Within ML-r²SCAN+rVV10, NpNaH₂Cl₈ (P-1) is found to have an effective mass of electrons of 18.8 m₀.
Within ML-r²SCAN, Fe₂Pd₂O₇ (C2/c) is found to have an effective mass of electrons of 1.66 m₀.
Ga₃RbCl₈ (C2/m) was studied in ML-r²SCAN+rVV10, where its effective mass of electrons equals 1.68 m₀.
Au₂AgKS₂ (C2/m) was studied in ML-r²SCAN+rVV10, where its effective mass of electrons equals 0.38 m₀.
Within ML-r²SCAN+rVV10, AuRu₂AgCuKSe₉ (Pca2₁) is found to have an effective mass of electrons of 0.92 m₀.
GaCs₃S₃ (C2/m) was studied in ML-r²SCAN+rVV10, where its effective mass of electrons equals 0.42 m₀.
VNpRbCl₉ (Cm) was studied in ML-r²SCAN+rVV10, where its effective mass of electrons equals 12.9 m₀.
Within ML-r²SCAN, HfSb₂O₇ (P-1) is found to have an effective mass of electrons of 0.42 m₀.